Machine-learning estimates, not calculations

ML-predicted HSE06 hybrid DFT predicts that Cu$_{i}$–Be$_{Hf}$ in monoclinic HfO$_{2}$ (P2$_{1}$/c) has a binding energy of the complex (Be$_{Hf}$′′ + Cu$_{i}^{•}$ → (Be$_{Hf}$–Cu$_{i}$)′, energy cost of separating the pair) of 1.85 eV.